Crystal & Space group & Functional & Remark & Result \\
\hline
Cu$_2$HgRuSe$_4$ & R$\bar{3}$m & ML-r²SCAN & - & B$_0$ 71 GPa \\
RbZrF$_5$ & Cmce & ML-r²SCAN & without LO-TO splitting & top zone-centre optical mode 598 cm-1 \\